Machine-learning estimates for real and hypothetical materials:

compound; space group; theory; ε″ (interband, 0.75 eV)
cubic Pd7Sc; #225; ML-r2SCAN; 62
Lu3CoGa5; P-62m; ML-r2SCAN; 27.6
orthorhombic Co3CaCs4Te16; #58; ML-r2SCAN; 6.0
tetragonal Al2Pd9Hf; #123; ML-r2SCAN; 37.3
orthorhombic WBi6Ta5; #71; ML-r2SCAN; 32.6
tetragonal AgGe5Fe4; #139; ML-r2SCAN; 42.9
hexagonal Bi4Pd6Ba; #187; ML-r2SCAN; 56
orthorhombic Pd2Ta4Hf; #40; ML-r2SCAN; 66